Estimates, from a fitted model

Columns: ML-estimated elastic constant C13 [GPa]; ML-estimated Debye characteristic temperature [K]; ML-estimated enthalpy of formation from the elements [eV/atom]; ML-estimated thermal conductivity κ [W/(cm K)]
LaIr2B2C, 163, 353, -0.60, 0.21
NiSnPF4, 28.1, 295, -2.09, 0.015
GaVO4, 81, 514, -2.29, 0.039
PrRhAl5, 53, 445, -0.65, 0.38
hexagonal Ce5Si3 [#193], 26.7, 222, -0.72, 0.015
RbSbO3, 33.4, 340, -1.84, 0.039
CdSO3, 40.1, 288, -1.43, 0.019
Hg0.95Se0.05Cl, 16.9, 118, -0.69, 0.0046
Mn0.1Mo0.9P, 123, 516, -0.64, 0.13
PrBi2Ge2, 44.3, 194, -0.49, 0.11
Na3Y3Ta4Co2F36, 27.5, 309, -3.46, 0.012
tetragonal SiB2P5 [#140], 47.5, 585, -0.34, 0.14
Zr0.76Ce0.24O2, 96, 496, -3.75, 0.040
MoGa2, 86, 390, -0.17, 0.15
Os0.5Fe0.5, 180, 450, 0.05, 0.57
BaCuSn3, 39.1, 228, -0.45, 0.32
Ti0.99Al0.01, 70, 414, -0.03, 0.21